Surrogate-model predictions

We ran ML-predicted r2SCAN+rVV10 on the tetragonal PdHg(101)/orthorhombic Li2PdO2(001) interface (remark: this method failed a lab check: work of separation) and found that its separation work is 0.6 J/m².

We ran ML-predicted r2SCAN+rVV10 on the trigonal ZrTe2(0001)/orthorhombic PtSi(100) interface and found that its separation work is 0.7 J/m².

We ran ML-predicted r2SCAN+rVV10 on the orthorhombic Ni2Si(100)/hexagonal ZrB2(11-20) interface and found that its separation work is 4.2 J/m².

When Zn(0001) on HfO2(001) (tetragonal zirconia structure) is calculated with ML-predicted r2SCAN+rVV10 (remark: this method failed a lab check: a work of adhesion's change between two substrates), the ideal work of separation (W_sep) is 0.5 J/m².

We ran ML-predicted r2SCAN+rVV10 on the cubic CsF(100)/cubic SrTe(100) interface and found that its separation work is 0.5 J/m².

We ran ML-predicted r2SCAN+rVV10 on Cmcm YGe(001) on Im-3m Mo(100) and found that its separation work is 3.3 J/m².

We ran ML-predicted r2SCAN+rVV10 on the rhombohedral LaCuO2(11-20)/rhombohedral RbLuO2(10-14) interface and found that its separation work is 0.6 J/m².

When the tetragonal Ta5Ge3(110)/rhombohedral MgPdF6(01-12) interface is calculated with ML-predicted r2SCAN+rVV10 (remark: this method failed a lab check: work of separation), the separation work is 4.8 J/m².

We ran ML-predicted r2SCAN+rVV10 on Fm-3m NbN(100) on I4/mmm Gd2BiO2(103) and found that its separation work is 1.7 J/m².

When Fd-3m SrPd2(111) on I41/amd Sn(110) is calculated with ML-predicted r2SCAN+rVV10, the separation work is 2.1 J/m².

When the molybdenum disilicide-type WSi2(001)/Tl(0001) interface is calculated with ML-predicted r2SCAN+rVV10 (remark: this method has passed no lab check, and failed one on pairs that react), the ideal work of separation (W_sep) is 1.5 J/m².

When Pm-3m ScRh3(111) on Pm-3m YbIn(111) is calculated with ML-predicted r2SCAN+rVV10, the separation work is 3.3 J/m².

We ran ML-predicted r2SCAN+rVV10 on the rhombohedral B13C2(0001)/tetragonal CuAu(001) interface and found that its separation work is 3.4 J/m².

We ran ML-predicted r2SCAN+rVV10 on the cubic Sc3InN(100)/orthorhombic CaBr2(010) interface (remark: this method failed a lab check: work of separation) and found that its separation work is 0.6 J/m².

When the tetragonal Ni3P(110)/tetragonal Ta2Ni(110) interface is calculated with ML-predicted r2SCAN+rVV10, the separation work is 4.6 J/m².

When C2/m CoGe(001) on P63/mmc Ta2AlC(0001) is calculated with ML-predicted r2SCAN+rVV10, the separation work is 4.6 J/m².

We ran ML-predicted r2SCAN+rVV10 on the hexagonal V2AlC(0001)/tetragonal Nb3Si2(111) interface and found that its separation work is 4.7 J/m².

We ran ML-predicted r2SCAN+rVV10 on the orthorhombic CaB2O4(001)/trigonal Te(10-10) interface and found that its separation work is 0.3 J/m².

When the hexagonal Ru(0001)/hexagonal MoP(10-11) interface is calculated with ML-predicted r2SCAN+rVV10, the separation work is 4.6 J/m².

When the cubic ThGe(100)/trigonal IrGe4(10-11) interface is calculated with ML-predicted r2SCAN+rVV10, the separation work is 2.2 J/m².

When P63/mmc Ru(10-10) on C2/m As2Te3(100) is calculated with ML-predicted r2SCAN+rVV10 (remark: this method failed a lab check: work of separation), the separation work is 2.9 J/m².

We ran ML-predicted r2SCAN+rVV10 on the cubic ScPt(110)/cubic InP(100) interface (remark: this method failed a lab check: work of separation) and found that its separation work is 2.1 J/m².

We ran ML-predicted r2SCAN+rVV10 on the cubic Nb3Te(111)/trigonal TiTe2(0001) interface and found that its separation work is 1.9 J/m².

When Pm-3m MgPd(100) on Pmn21 TaIrTe4(001) is calculated with ML-predicted r2SCAN+rVV10, the separation work is 1.3 J/m².